* InRbSbP30H3 (No. 15): ML-HSE estimated electronic band gap 2.00 eV
* Ba6P2NF3 (No. 12): ML-HSE estimated electronic band gap 1.71 eV
* RbIn3As2Te2 (I-4m2): ML-HSE estimated electronic band gap 0.86 eV
* SrCsTe4 (No. 125): ML-HSE estimated electronic band gap 0.59 eV